Y8Si3AsBe3 [R-3m] / ML-r2SCAN+rVV10 / interband ε2 (2 eV): 13.6
La$_{5}$NiS$_{4}$ [I4/mmm, tetragonal] / ML-r2SCAN+rVV10 / interband ε2 (2 eV): 5.19